Estimated by a model fitted to DFT

ML-estimated r2SCAN predicts that interstitial Mn diffusion in rhombohedral LiTaO<sub>3</sub> [R3c] (q = +1) has a migration barrier of 1.12 eV. ML-r2SCAN predicts that O migration by the interstitial mechanism in GaN [P63mc] (wurtzite, charge +2) has a migration barrier of 1.86 eV. estimated r2SCAN predicts that Ga migration by the vacancy mechanism in TaC [Fm-3m] (rock-salt, on Ta's site, paired with a vacancy of Ta) has a migration barrier of 4.71 eV. estimated r2SCAN gives interstitial Mo diffusion in AlAs (q = +3) a migration barrier of 1.88 eV. ML-estimated r2SCAN predicts that interstitial Fe diffusion in garnet Y<sub>3</sub>Al<sub>5</sub>O<sub>12</sub> [Ia-3d] (q = 0) has a migration barrier of 0.46 eV. ML-predicted r2SCAN gives N migration by the interstitial mechanism in In2O3 [Ia-3] (bixbyite, charge +1) a migration barrier of 1.65 eV. ML-r2SCAN predicts that migration of the S<sub>N</sub>–Vac<sub>N</sub> pair in orthorhombic Si<sub>2</sub>N<sub>2</sub>O [Cmc2<sub>1</sub>] (q = +4) has a migration barrier of 3.42 eV. ML-estimated r2SCAN predicts that interstitial Ca diffusion in CdTe (q = +2) has a migration barrier of 0.94 eV. ML-predicted HSE06 predicts that interstitial Co diffusion in ZnSe (q = 0) has a migration barrier of 0.34 eV. surrogate HSE06 predicts that interstitial Ge diffusion in rutile SnO<sub>2</sub> [P4<sub>2</sub>/mnm] (q = +2) has a migration barrier of 0.82 eV. estimated HSE06 predicts that interstitial S diffusion in β-Si<sub>3</sub>N<sub>4</sub> [P6<sub>3</sub>/m] (q = +2) has a migration barrier of 0.67 eV. ML-predicted r2SCAN gives interstitial Ni diffusion in tetragonal SrTiO<sub>3</sub> [I4/mcm] (q = +2) a migration barrier of 1.42 eV. surrogate r2SCAN gives interstitial Cu diffusion in bixbyite Y<sub>2</sub>O<sub>3</sub> [Ia-3] (q = -1) a migration barrier of 1.28 eV. surrogate HSE06 predicts that migration of the Mo<sub>Zn</sub>–Vac<sub>Zn</sub> pair in ZnO (q = +2) has a migration barrier of 2 eV. surrogate HSE06 predicts that interstitial Mo diffusion in fluorite-type CaF<sub>2</sub> [Fm-3m] (q = +2) has a migration barrier of 2.21 eV. ML-HSE06 predicts that interstitial vanadium diffusion in zircon-type HfSiO<sub>4</sub> [I4<sub>1</sub>/amd] (q = +3) has a migration barrier of 0.79 eV.